# A fitted model's guesses for materials that may not exist (not calculations)

With ML-r2SCAN meta-GGA, we obtain for the tetragonal Zn9Ag39MoPt4(110) surface (space group I4/mmm, tetragonal) a work function Φ of 4.30 eV. With ML-r2SCAN meta-GGA, we obtain for YRh5Ge (space group P4/mmm) a shear modulus of 73 GPa.